tilasite (CaMg(AsO4)F), Te_{F}
functional: ML-HSE06
remark: further charges may be stable
ε(+/0) − Ev: 3.35 eV

tetragonal In7SnTe7I11 (P43)
functional: ML-r2SCAN+rVV10
bulk modulus B: 14.0 GPa